Crystal; Space group; Theory; Remark; Result
amorphous Sb19S53Te28; -; ML-r²SCAN+rVV10; a learned potential made the glass; density 4.28 g/cm³
InGaO3; P63/mmc; ML-r²SCAN; without LO-TO splitting; top optical phonon 695 cm-1